Compound, Symmetry, Case, Theory, Remark, Result
antimony trisulfide (100)/zinc telluride (110) heterojunction, -, -, ML-r²SCAN+rVV10 with HSE06 band edges, -, VBO (film − the substrate) -0.97 eV
amorphous Si42Sc32La14Al12 oxynitride with 31% N, -, -, ML-DFT-HSE06, a learned potential made the glass, predicted energy gap including band tails 4.21 eV
amorphous Ni74La12B14, -, -, ML-DFT-r2SCAN, a learned potential made the glass, density ρ 8.11 g cm⁻³
melt-quenched amorphous Si0.66Al0.28Ca0.06O0.586N0.809, -, -, ML-r²SCAN+rVV10, a learned potential made the glass, Young's modulus E 176 GPa
Ca3Ga2O4, C2/m, -, ML-DFT-r2SCAN, -, predicted band-gap energy 0.00 eV
cubic Mo3Mn2O8, "F23, no. 196", -, ML-DFT-r2SCAN, -, enthalpy of formation -2.04 eV atom⁻¹
monoclinic Be2Si2As3P, "C2, no. 5", P vacancy, ML-DFT-HSE06, further charges may be stable, E(1+/0) - E_VBM 0.90 eV
rhombohedral Al4Co2Mn(01-15) slab, "R-3m, no. 166", -, ML-DFT-r2SCAN, -, electron work function 4.53 eV